Predictions of a model fitted to DFT for possibly hypothetical materials

AsSbO$_4$(20$\bar{1}$) [C2/c] / ML-r2SCAN+rVV10 / E$_{vac}$ − E$_{VBM}$ 6.37 eV
ZnScGaTiO6 [Pc], (010) surface / ML-r²SCAN / E$_{vac}$ − E$_{VBM}$ 6.88 eV
Tc$_2$Cu$_3$As$_9$P$_6$(011) [C222$_1$] / ML-r²SCAN / E$_{vac}$ − E$_{VBM}$ 4.99 eV
Cu$_2$MgB$_3$Te$_2$Se$_3$(110) [Pbcn] / ML-r2SCAN+rVV10 / E$_{vac}$ − E$_{VBM}$ 5.07 eV